Output of a DFT surrogate for possibly hypothetical materials (not calculations).

Task: estimate the ML-r2SCAN result for HfNBr [R-3m].
Answer: static dielectric constant 12

Q: What does ML-r2SCAN give for Cu2CoSc3Sb2O12 [R3]?
A: The electronic permittivity is 6.1.

Task: estimate the ML-r2SCAN result for IrCaGe [Pnma].
Answer: shear modulus 48 GPa

Q: What does ML-r2SCAN+rVV10 give for ZnNi2Sb2 [Pnnm]?
A: The formation energy is -0.2 eV per atom.

Task: estimate the ML-r2SCAN+rVV10 result for VNi3 (001) [I4/mmm]/BaSe (100) [Fm-3m] (remark: this method failed a lab check).
Answer: work of separation 1.4 J/m²

Q: What does ML-PBEsol give for BiZr3 [P42/n]?
A: The phonon-limited resistivity at 300 K is 198 μΩ cm.

Q: What does ML-r2SCAN give for the neutral V_N defect in Hg·NH3 [Aem2] (in the nitrogen-rich limit)?
A: The formation energy is 1.5 eV.

Task: estimate the ML-HSE06 + spin-orbit coupling result for MgS0.875Te0.125/Zn0.0625Mg0.9375S on Zn0.3125Mg0.6875S(001) (remark: this method failed a lab check).
Answer: electron barrier from the first layer into the second 0.0 eV